Crystal, Symmetry, Functional, Predicted band gap [eV]
cubic NbGaMgBaO6, F-43m, ML-PBE0, 5.57